Estimated by a model fitted to DFT

surrogate HSE06 predicts that Ca on Hf's site next to interstitial vanadium (V, which isn't a vacancy) in monoclinic HfO2 (P21/c) has a binding energy Eb for Ca_Hf[0] + vanadium_i[3+] → (Ca_Hf–vanadium_i)[3+] (positive = bound) of 0.42 eV.
ML-HSE06 gives one Ge atom in place of a host Si atom next to an extra Li atom between lattice sites in 4H-SiC (P63mc) a binding energy (positive if they attract) (Fermi level at mid-gap) of 0.12 eV.